Estimated by a model fitted to DFT

compound  method  remark  result
P-3m1 ZrS2(0001) on P-4m2 InGaSb2(100) [zincblende (110)]  surrogate r²SCAN+rVV10  -  work of interfacial separation 0.27 J m-2
cubic CoSi (110) covered by cubic InTe (111)  surrogate r²SCAN+rVV10  -  work of interfacial separation 1.36 J m-2
cubic PbF2 (111) covered by trigonal InSiTe3 (0001)  surrogate r²SCAN+rVV10  -  work of interfacial separation 0.33 J m-2
orthorhombic Pd3S (110) covered by cubic ScPt (110)  surrogate r²SCAN+rVV10  -  work of interfacial separation 3.23 J m-2
W (110) (Pm-3n) covered by rhombohedral MoB2 (10-11)  surrogate r²SCAN+rVV10  -  work of interfacial separation 5.37 J m-2
trigonal BeF2 (10-10) covered by hexagonal WB2 (0001)  surrogate r²SCAN+rVV10  this method failed a lab check: work of separation  work of interfacial separation 1.05 J m-2
Fm-3m Co2MnSi(110) on P63/mmc Ti3SiC2(0001)  surrogate r²SCAN+rVV10  -  work of interfacial separation 4.61 J m-2
rhombohedral PdCoO2 (0001) covered by tetragonal Gd2BiO2 (001)  surrogate r²SCAN+rVV10  -  work of interfacial separation 5.49 J m-2
Fm-3m La(111) on P63/mmc Dy(10-11)  surrogate r²SCAN+rVV10  -  work of interfacial separation 1.91 J m-2
Pb (001) bonded to AlF3 (11−20)  surrogate r²SCAN+rVV10  this method failed a lab check: a work of adhesion's change between two substrates  work of separation (WoS) 0.27 J m-2
hexagonal YCo5 (0001) covered by tetragonal Ta3B2 (110)  surrogate r²SCAN+rVV10  -  work of interfacial separation 4.74 J m-2
orthorhombic Rb2PtS2 (013) covered by hexagonal TiSe (10-10)  surrogate r²SCAN+rVV10  this method failed a lab check: work of separation  work of interfacial separation 0.53 J m-2
tetragonal AlGaAs2 (112) [zincblende (110)] covered by cubic HfIr3 (110)  surrogate r²SCAN+rVV10  this method failed a lab check: work of separation  work of interfacial separation 3.74 J m-2
cubic Ca4Al6O13 (100) covered by cubic Si (100)  surrogate r²SCAN+rVV10  -  work of interfacial separation 1.11 J m-2
P-62m Pt2Ge(10-10) on R-3c LaCuO3(01-12)  surrogate r²SCAN+rVV10  -  work of interfacial separation 2.48 J m-2
P63/mmc Mg(0001) on P4/nmm AgLaOS(001)  surrogate r²SCAN+rVV10  this method failed a lab check: work of separation  work of interfacial separation 1.8 J m-2
R-3m LiPb(11-20) on R-3m Bi4Te3(10-11)  surrogate r²SCAN+rVV10  this method failed a lab check: work of separation  work of interfacial separation 0.72 J m-2
hexagonal Ti2InN (0001) covered by cubic Ti2C (111)  surrogate r²SCAN+rVV10  -  work of interfacial separation 5.51 J m-2
cubic NdSe (100) covered by trigonal Zr5Te6 (10-11)  surrogate r²SCAN+rVV10  -  work of interfacial separation 0.68 J m-2
rhombohedral InSe (0001) covered by cubic LuIr2 (111)  surrogate r²SCAN+rVV10  this method failed a lab check: work of separation  work of interfacial separation 1.69 J m-2
P63/mmc Co(0001) on Pm-3m Na3OCl(100)  surrogate r²SCAN+rVV10  this method failed a lab check: work of separation  work of interfacial separation 0.99 J m-2
P-3m1 Ni2In3(01-11) on P63/m Nb3S4(11-20)  surrogate r²SCAN+rVV10  -  work of interfacial separation 1.09 J m-2
rhombohedral MoB2 (01-12) covered by cubic V (100)  surrogate r²SCAN+rVV10  -  work of interfacial separation 5.3 J m-2
rhombohedral YOF (0001) covered by cubic YZn (111)  surrogate r²SCAN+rVV10  this method failed a lab check: work of separation  work of interfacial separation 0.82 J m-2